Machine-learning estimates, not calculations

ML-estimated r2SCAN+rVV10 predicts that tetragonal Nb$_{5}$Te$_{4}$ (100) on a trigonal BaSb$_{2}$O$_{6}$ (10-12) substrate (remark: this method failed a lab check: work of separation) has an interfacial work of separation of 0.96 J m⁻².
ML-estimated r2SCAN+rVV10 gives 1T-PtTe$_{2}$ (0001) on a cubic YPt$_{3}$ (100) substrate an interfacial work of separation of 1.99 J m⁻².
ML-estimated r2SCAN+rVV10 gives P-6m2 MoP(10-10) on Immm K2PtS2(001) (remark: this method failed a lab check: work of separation) an interfacial work of separation of 0.54 J m⁻².
ML-estimated r2SCAN+rVV10 predicts that cubic LaPt$_{2}$ (110) on a trigonal SrMg$_{2}$Bi$_{2}$ (10-11) substrate (remark: this method failed a lab check: work of separation) has an interfacial work of separation of 1.57 J m⁻².
ML-estimated r2SCAN+rVV10 gives trigonal Ti$_{3}$O (10-11) on a TiO$_{2}$ (112) [I4$_{1}$/amd] substrate (remark: this method failed a lab check: work of separation) an interfacial work of separation of 2.72 J m⁻².
ML-estimated r2SCAN+rVV10 gives the Tl (0001)/MoN-terminated MoN (11−20) (δ-MoN type) interface (remark: this method has passed no lab check, and failed one on pairs that react) an interfacial work of separation of 1.52 J m⁻².
ML-estimated r2SCAN+rVV10 gives the V (110)/Al-terminated AlB$_{2}$ (0001) (aluminium diboride type) interface (remark: this method has passed no lab check, and failed one on pairs that react) an interfacial work of separation of 4.18 J m⁻².
ML-estimated r2SCAN+rVV10 predicts that fcc Cu (111) on a fcc Rh (110) substrate has an interfacial work of separation of 3.82 J m⁻².
ML-estimated r2SCAN+rVV10 gives B2 YAg (110) on a CsCl-type TmTl (111) substrate an interfacial work of separation of 1.94 J m⁻².
ML-estimated r2SCAN+rVV10 gives hexagonal YGa$_{2}$ (11-20) on a fcc Pd (111) substrate an interfacial work of separation of 4.06 J m⁻².
ML-estimated r2SCAN+rVV10 gives hexagonal Ni$_{3}$N (0001) on an orthorhombic HfGeTe$_{4}$ (010) substrate (remark: this method failed a lab check: work of separation) an interfacial work of separation of 1.47 J m⁻².
ML-estimated r2SCAN+rVV10 gives the Pb (111)/TiAl-terminated Ti$_{3}$AlC (111) (antiperovskite type) interface (remark: this method has passed no lab check, and failed one on pairs that react) an interfacial work of separation of 2.15 J m⁻².
ML-estimated r2SCAN+rVV10 gives Fm-3m Co2MnGe(110) on C2/c MgGeO3(110) (remark: this method failed a lab check: work of separation) an interfacial work of separation of 0.92 J m⁻².
ML-estimated r2SCAN+rVV10 predicts that the Be (0001)/IrO$_{2}$ (100) (rutile type) interface (remark: this method has passed no lab check, and failed one on pairs that react) has an interfacial work of separation of 5.23 J m⁻².
ML-estimated r2SCAN+rVV10 predicts that tetragonal CoGa$_{3}$ (100) on an orthorhombic BaPd (010) substrate has an interfacial work of separation of 1.91 J m⁻².
ML-estimated r2SCAN+rVV10 gives orthorhombic SrRuO$_{3}$ (010) on a tetragonal SrWO$_{4}$ (001) substrate (remark: this method failed a lab check: work of separation) an interfacial work of separation of 1.52 J m⁻².
ML-estimated r2SCAN+rVV10 predicts that tetragonal FePt (001) on a trigonal SrSb$_{2}$O$_{6}$ (10-12) substrate (remark: this method failed a lab check: work of separation) has an interfacial work of separation of 2.12 J m⁻².
ML-estimated r2SCAN+rVV10 gives cubic TiC (100) on a cubic TbHg (100) substrate an interfacial work of separation of 2.63 J m⁻².
ML-estimated r2SCAN+rVV10 gives the Ca (001)/MoB (112) (α-MoB type) interface (remark: this method has passed no lab check, and failed one on pairs that react) an interfacial work of separation of 2.41 J m⁻².
ML-estimated r2SCAN+rVV10 predicts that cubic TiRu (110) on a rock-salt InTe (100) substrate has an interfacial work of separation of 2.22 J m⁻².
ML-estimated r2SCAN+rVV10 gives tetragonal CuGaSe$_{2}$ (110) on a cubic CdTe (110) substrate an interfacial work of separation of 0.24 J m⁻².
ML-estimated r2SCAN+rVV10 gives cubic Ar (110) on a rhombohedral LaAlO$_{3}$ (0001) substrate an interfacial work of separation of 0.16 J m⁻².
ML-estimated r2SCAN+rVV10 gives hexagonal Pd$_{2}$Si (11-21) on a rhombohedral ZnPtF$_{6}$ (01-12) substrate (remark: this method failed a lab check: work of separation) an interfacial work of separation of 1.06 J m⁻².
ML-estimated r2SCAN+rVV10 gives cubic TiRu (100) on a tetragonal Ga$_{2}$AsP (100) [zincblende (110)] substrate (remark: this method failed a lab check: work of separation) an interfacial work of separation of 3.37 J m⁻².